At the ML-r²SCAN level, PdMgNd (space group P-62m, #189) shows an intraband plasma frequency of 3.2 eV.
According to ML-r2SCAN, from the Fermi surface, Al2Rh2YC (space group I4/mmm, #139) has a mean intraband plasma frequency of 4.4 eV.
At the ML-r²SCAN level, Bi3Nb2Hf12P (space group P-62m, #189) shows an intraband plasma frequency of 2.0 eV.
At the ML-r²SCAN level, Zn3Mg3Zr (space group P6_3/m, #176) shows an intraband plasma frequency of 3.5 eV.
According to ML-r²SCAN, AlNiRh2 (space group P-31m) has an intraband plasma frequency of 4.5 eV.
At the ML-r²SCAN level, RhMg16La2 (space group R3m, #160) shows an intraband plasma frequency of 2.7 eV.
At the ML-r²SCAN level, CuBa (space group P6_3/mmc, #194) shows an intraband plasma frequency of 2.8 eV.
According to ML-r²SCAN, AuCuIn2SrBa (space group P4/mmm, #123) has an intraband plasma frequency of 4.2 eV.
According to ML-r2SCAN+rVV10, PdIrSb6 (space group C2/m) has an intraband plasma frequency of 2.5 eV.
At the ML-r²SCAN level, Mn5Al8 (space group I-43m) shows an intraband plasma frequency of 1.7 eV.
According to ML-r²SCAN, MgCoRhAl (space group F-43m) has an intraband plasma frequency of 4.6 eV.
At the ML-r²SCAN level, Ca3P2Ge4 (space group C2/m) shows an intraband plasma frequency of 2.7 eV.
According to ML-r²SCAN, PtRh5Co4 (space group P-3m1, #164) has an intraband plasma frequency of 5.9 eV.
According to ML-r²SCAN, NiCe2Se4 (space group R32, #155) has an intraband plasma frequency of 0.7 eV.
At the ML-r²SCAN level, Sr2PdMg3Si4 (space group P-4m2) shows an intraband plasma frequency of 4.3 eV.
According to ML-r²SCAN, Sn2CrZr6 (space group P-62m, #189) has an intraband plasma frequency of 2.2 eV.
According to ML-r²SCAN, Al2InSc5 (space group I4/mcm, #140) has an intraband plasma frequency of 1.8 eV.
According to ML-r²SCAN, Ta5TiC4 (space group Cmm2, #35) has an intraband plasma frequency of 3.3 eV.
According to ML-r²SCAN, Ru2AlGe (space group P4/mmm) has an intraband plasma frequency of 6.6 eV.
At the ML-r²SCAN level, Zn4AgHf2Si3 (space group P-4m2, #115) shows an intraband plasma frequency of 3.8 eV.
At the ML-r²SCAN level, Au4Ga2Zn3Ca6 (space group R-3, #148) shows an intraband plasma frequency of 3.1 eV.
According to ML-r²SCAN, Y3Sc (space group Pnma) has an intraband plasma frequency of 1.5 eV.
According to ML-r²SCAN, Rh2Nb (space group Fmmm, #69) has an intraband plasma frequency of 4.1 eV.
At the ML-r2SCAN+rVV10 level, EuYAuBi3 (space group P21/m) shows an intraband plasma frequency of 2.5 eV.
At the ML-r²SCAN level, Rh4Pd2Ga2Zn11Ti4 (space group P3m1, #156) shows an intraband plasma frequency of 2.6 eV.
At the ML-r²SCAN level, Zr3N2 (space group P-3m1) shows an intraband plasma frequency of 3.5 eV.
At the ML-r²SCAN level, Zn8AuNi2 (space group C2/m, #12) shows an intraband plasma frequency of 6.5 eV.
At the ML-r²SCAN level, BiZr3N (space group Pm-3m, #221) shows an intraband plasma frequency of 4.9 eV.
According to ML-r²SCAN, Ru3Ir (space group P63/mmc) has an intraband plasma frequency of 8.0 eV.
According to ML-r²SCAN, In3IrTa2 (space group P6_3/mmc, #194) has an intraband plasma frequency of 3.0 eV.
According to ML-r²SCAN, MnCu2Si (space group Imm2, #44) has an intraband plasma frequency of 3.8 eV.
At the ML-r²SCAN level, Ni9V2Ca (space group P4/mmm, #123) shows an intraband plasma frequency of 2.1 eV.